Crystal	Symmetry	Theory	Remark	Result
TaCr2 in contact with AlN(0001)	-	ML-r2SCAN with HSE06 band edges	this method failed a lab check	Schottky barrier Φ_n 2.94 eV
HoAsO4	Cmcm	ML-r2SCAN	-	CBM effective mass 0.49 mₑ